Ga5Rh [Cmcm] was studied in ML-DFT (r2SCAN), where its ε2^inter(1.5 eV) equals 29. V11CuZr [C2/m] was studied in ML-DFT (r2SCAN), where its ε2^inter(1.5 eV) equals 36. Within ML-DFT (r2SCAN), Zn4VNb [F-43m] is found to have an ε2^inter(1.5 eV) of 27. Within ML-DFT (r2SCAN), In2Zn8NbSr [P-1] is found to have an ε2^inter(1.5 eV) of 35.